Surrogate-model predictions

| compound | theory | remark | result |
|---|---|---|---|
| film of PtSn<sub>2</sub>(111) on Zr<sub>5</sub>Si<sub>3</sub>(0001) | ML-r2SCAN+rVV10 | - | interface separation energy 2.95 J m-2 |
| Fm-3m HoS(100) on Pm-3m TmMg(100) | ML-r2SCAN+rVV10 | - | interface separation energy 1.94 J m-2 |
| HfO<sub>2</sub>(110) (polar orthorhombic hafnia type) with a Tl(0001) overlayer | ML-r2SCAN+rVV10 | this method failed a lab check: a work of adhesion's change between two substrates | work of interfacial separation per unit area 0.77 J m-2 |
| film of CoSi(111) on CoGa(111) | ML-r2SCAN+rVV10 | - | interface separation energy 4.08 J m-2 |
| P-6m2 NbN(10-10) on I4/mmm NbPd3(112) | ML-r2SCAN+rVV10 | - | interface separation energy 2.44 J m-2 |
| caesium chloride-structured RuSi(110) with a Ti(0001) overlayer | ML-r2SCAN+rVV10 | this method has passed no lab check, and failed one on pairs that react | work of interfacial separation per unit area 4.54 J m-2 |
| film of W<sub>2</sub>B(001) on Al(110) | ML-r2SCAN+rVV10 | - | interface separation energy 3.94 J m-2 |
| Pnma IrSi(101) on P6/mmm HfB2(0001) | ML-r2SCAN+rVV10 | - | interface separation energy 5.18 J m-2 |
| Fdd2 Y3Ge5(011) on P21/m HfSe3(101) | ML-r2SCAN+rVV10 | this method failed a lab check: work of separation | interface separation energy 0.96 J m-2 |
| Pm-3m SmRh(110) on Pmc21 AlGaN2(100) [wurtzite (11-20)] | ML-r2SCAN+rVV10 | this method failed a lab check: work of separation | interface separation energy 2.3 J m-2 |
| R-3m NaInSe2(10-14) on Pnma Sb2Se3(100) | ML-r2SCAN+rVV10 | - | interface separation energy 0.28 J m-2 |
| film of NiMnSb(111) on BaF<sub>2</sub>(111) | ML-r2SCAN+rVV10 | this method failed a lab check: work of separation | interface separation energy 1.32 J m-2 |